A machine-learned model estimated all of the following values to approximate the stated functional; they are not calculations or measurements. Some random noise has been added.

The entry for the Zr interstitial at the Si(100) face beneath a layer of amorphous Ga₀.₉Al₀.₁O₁.₅ (remark: an idealized interface; a learned potential made the glass) records the ML-predicted r²SCAN segregation energy as -2.6 eV.
For the relaxed film-substrate work of separation of the interface between Rh(001) and AlF₃(101̄0) (rhombohedral trifluoride type) containing C impurities at 1.4e15 cm⁻² (remark: not checked against measurements), ML-predicted r²SCAN yields about 0.2 J m⁻².
This section concerns Cu at an interstitial site paired with substitutional Ru on the Ge site in zinc-blende Si$_{0.5}$Ge$_{0.5}$ (an ordered alloy), whose binding energy (energy released on pairing) for neutral pair from neutral constituents in ML-predicted HSE is about 1.62 eV.
Note on C on Ge's site next to interstitial Ag in diamond-cubic Ge (Fd-3m): binding energy E_b for neutral pair from neutral constituents (positive = bound) with ML-predicted HSE is about 0.13 eV.
For the binding energy (positive if they attract) (between neutral defects) of the Te_Ge–Ta_Ge pair in diamond-cubic germanium, ML-predicted HSE yields 1.2 eV.
In the case of P on a host lattice site at the SiGe(110) face beneath a layer of Mg (remark: an idealized interface), the minimum segregation energy (interface minus semiconductor interior, at the most favourable site) from ML-predicted r²SCAN is about -1.0 eV.
In this work, the E_bind (neutral defects, positive = bound) for a vacancy of N next to Fe on B's site in h-BN (P63/mmc) at the ML-predicted HSE level is about 3.6 eV.
System: the Ni/Si(100) interface with a substitutional Ga atom (remark: an idealized interface); functional: ML-predicted r²SCAN; segregation energy per atom (most stable interface position minus a position inside the semiconductor): -1.1 eV.
The ML-predicted r²SCAN number for the solute segregation energy (energy with the dopant at its preferred interface site less that with it in the semiconductor) of a single Sb atom replacing Si at the buried interface of PdSn₃-covered Si(110) (remark: an idealized interface) is -1.04 eV.
At the ML-predicted r²SCAN level, the work of separation (relaxed separated slabs minus the joined interface, per unit area, with the impurity on its preferred side) for the Ir(111)/Al-terminated Ti₃AlC₂(0001) (312 MAX type) stack with F at 0.67 monolayer coverage between the layers (remark: not checked against measurements) is 2.94 J m⁻².
Turning to an interstitial Pd atom neighboring Si-site Bi (Pd_i–Bi_Si) in zinc-blende Si0.5Ge0.5 (F-43m, ordered alloy), the ML-predicted HSE binding energy of the complex (positive if bound) for neutral defects amounts to 0.5 eV.
